Estimates, from a fitted model

Each compound, then its ML-estimated energy of formation [eV/atom]
Cs2S4O13 (P21/c, monoclinic) is -1.66
HfAu (Pm-3m, cubic) is -0.59
LuAsCo2 is -0.66
H8ZnI2O4 is -0.99
MgH4(BrO)2 is -1.36
Na2NdReBr3Cl6 is -1.63
Mg6Tm3Al2Pt3 is -0.74
Zr3N1.2255B0.0645 is -1.23
MoWO6 is -2.06
Li2TaGa2Br13 is -1.19
NaZnCdSiN3 is -0.54
Mg2S (I4/mmm, tetragonal) is -1.07
Tc0.02Re6.98Nb3 is -0.10
DyOF is -4.22
NiIr is 0.02
V3C is -0.41
Nb3.89Si0.11 is -0.07
CdHBrO (P63mc, hexagonal) is -1.17
CaPr4O7 (C2/c, monoclinic) is -3.64
CuPS is -0.29
Mg2Sb is -0.38
Pd3Sr is -0.47
Ce7C3 is -0.32
TiPdCl6 is -1.34
Co1.7Hf0.3TiAl (Fm-3m, cubic) is -0.54
ZnIn3SiAs5 is -0.28
TlCuBr4 is -0.61
RbNbSe2O9 is -1.55
BaCuO3 is -1.66
Tb2CF2 is -2.70
VGe2 is -0.17
Sc2Pd is -0.69